Rough figures, taken from calculations and perturbed at random.

At the approximate HSE level, the binding energy (positive if they attract) (between neutral defects) for the complex formed by Ga-site Zn and Ga-site Mg in zinc blende gallium(III) arsenide (No. 216) (remark: Mg_Ga–Zn_Ga(-1) may not be converged) is 0.2 eV.
This section concerns the complex formed by N-site P and Ga-site Al in alpha-gallium(III) nitride, whose binding energy (positive if they attract) (between neutral defects) in approximate HSE is about -0.1 eV.
For the complex formed by In-site Ga and In-site Ga in bixbyite indium sesquioxide, approximate HSE gives the binding energy (positive if they attract) (between neutral defects) as about -0.44 eV.
The approximate HSE binding energy (positive if they attract) (between neutral defects) for the complex formed by O-site F and O-site F in low quartz (silicon dioxide) (remark: the host may rearrange around F_O(0)) is 3.29 eV.
The approximate HSE functional places the binding energy (positive if they attract) (between neutral defects) for the complex formed by Hf-site W and O-site C in monoclinic hafnium dioxide (remark: C_O–W_Hf can rearrange into a lower defect) at about 3.9 eV.
According to approximate HSE, the binding energy (positive if they attract) (between neutral defects) for the complex formed by In-site Si and In-site Si in cubic indium(III) phosphide (No. 216) equals -0.5 eV.
The short answer is that the approximate HSE binding energy (positive if they attract) (between neutral defects) for the complex formed by a H interstitial defect and As-site Te in CuAu-type InGaAs₂ (alloy with ordered site occupancy) (remark: the host may rearrange around Te_As–H_i(0)) is 0.76 eV.
The approximate HSE prediction for the binding energy (positive if they attract) (between neutral defects) of the complex formed by S-site O and S-site Cl in tungstenite (tungsten disulphide) (No. 194) is about -0.1 eV.
The approximate HSE prediction for the binding energy (positive if they attract) (between neutral defects) of the complex formed by a H interstitial defect and a Sc monovacancy in C-type scandium(III) oxide is 4.9 eV.
Entry for the complex formed by Hf-site Ga and O-site C in HZO (HfZrO₄) (No. 7, alloy with ordered site occupancy): approximate HSE binding energy (positive if they attract) (between neutral defects) = 4.24 eV.
If approximate HSE is used for the complex formed by Hf-site Mg and Hf-site La in hafnium dioxide (HfO₂) (No. 29) (remark: the host may rearrange around Mg_Hf(0)), the resulting binding energy (positive if they attract) (between neutral defects) is about 1.09 eV.
The approximate HSE prediction for the binding energy (positive if they attract) (between neutral defects) of the complex formed by a Fe interstitial defect and a substitutional Ga atom in silicon-I is 1.8 eV.
What does approximate HSE give for the binding energy (positive if they attract) (between neutral defects) of N on As's site next to Se on As's site in zinc-blende GaAs (F-43m)? about 0.77 eV.
The predicted binding energy (positive if they attract) (between neutral defects) for O on C's site next to O on C's site in 4H-SiC (P63mc), using approximate HSE, is about 0.89 eV.
Note on C on O's site next to Y on Hf's site in HfO2 (Pca21): binding energy (positive if they attract) (between neutral defects) with approximate HSE is 2.87 eV.
Approximate HSE puts the binding energy (positive if they attract) (between neutral defects) for the complex formed by Hf-site In and Hf-site Al in monoclinic hafnium dioxide (remark: the host may rearrange around Al_Hf–In_Hf(0)) at about 1.62 eV.
For the binding energy (positive if they attract) (between neutral defects) of the complex formed by In-site Si and Ga-site Si in CuAu-type InGaAs₂ (alloy with ordered site occupancy) (remark: Si_Ga–Si_In(+2) can rearrange into a lower defect), approximate HSE yields -0.21 eV.
When the complex formed by a H interstitial defect and a substitutional B atom in diamond-cubic germanium is treated with approximate HSE, the binding energy (positive if they attract) (between neutral defects) is about 2.84 eV.
